Estimates for ideal, clean interfaces

estimated r2SCAN+rVV10 gives cubic LiZn(100) deposited on L12 ThRh$_{3}$(111) an interface separation energy of 2.62 J/m^2.